Approximate values: calculated results with some random noise added.

In the approximate dielectric-dependent hybrid + SOC description of the β-AlGa0.75In0.25O3/β-Ga2O3 heterojunction, strained to β-AlIn0.25Ga0.75O3 (001) (remark: this method failed a lab check: barrier for holes), the VBM of β-AlIn0.25Ga0.75O3 relative to β-Ga2O3 is about 0.04 eV.
With the approximate HSE06 + SOC functional, the CBM of Ge0.96875Sn0.03125 relative to Si0.53125Ge0.4375Sn0.03125 for Si0.53125Ge0.4375Sn0.03125/Ge0.96875Sn0.03125 on Ge(001) works out to 0.58 eV.
With approximate HSE06 (Ansatz, unrelaxed, k points: 2), the bulk-to-site segregation energy for substitutional S on Si site 3 (6 Ti and 2 Si neighbors) in layer 1 of the a-Ti0.50Si0.50/Si interface (sample 11) is about -1.9 eV.
With the approximate r²SCAN functional, the lowest site segregation energy ΔE_seg for C in Au at 500 K works out to -0.8 eV.
We report the approximate r²SCAN highest solute-jump saddle-point energy Esp for diffusion of the W_Co-Vac_Co complex in hcp Co (P63/mmc, hexagonal) as about 1.04 eV.
In this work, the Eb (Fermi level at the host's own trapped hole's level, energy released on pairing) for the complex formed by O-site F and Ga-site Si in β-Ga2O3 at the approximate HSE level is about -0.52 eV.
Modelling the 4H-SiC–a-Zr0.9Ti0.1O2 interface (remark: a learned potential made the glass) with approximate r2SCAN with hybrid band edges, one finds that the VBM of 4H-SiC relative to Zr0.9Ti0.1O2 is about 2.17 eV.
Applied to vanadium interstitial migration in ordered zinc blende In0.5Ga0.5As (P-4m2, tetragonal, +2 charge state, unpaired electrons: 3), approximate r²SCAN gives the Em in the (0 0 1) plane as about 0.48 eV.
The approximate r2SCAN (VASP, relaxed) electron barrier height shift for selenium incorporated in the film on the silicon site surrounded by 5 titanium and 2 silicon atoms (site 4) in sample 10 of silicon contacted with amorphous Ti0.50Si0.50 is about -0.01 eV.
Modelling the SnO monolayer/Y (0001) interface with approximate r2SCAN+rVV10, one finds that the rigid work of separation is 1.3 J m⁻².
For Ge on (001) Si with B substitution for either Ge or Si at the interface (0.84×10¹⁴ cm⁻²), the approximate r²SCAN segregation energy from bulk Si is -0.27 eV.
For a PdSb2 contact to 4H-SiC (0001) (remark: this method failed its lab check), the EF − Ev at the interface at the approximate r2SCAN with HSE06 band edges level of theory is about 1.8 eV.
Turning to largely disordered Ag3La on amorphous ZrO2 (remark: a learned potential made the glass), the approximate r²SCAN unrelaxed work of adhesion amounts to about 3.03 J m⁻².
